a-SiO2-B2O3-Al2O3-Li2O (13.1 mol% B2O3, 9.2 mol% Li2O and 8.5 mol% Al2O3, balance SiO2); ML-r2SCAN+rVV10 (remark: a learned potential made the glass); mass density 2.2 g/cm³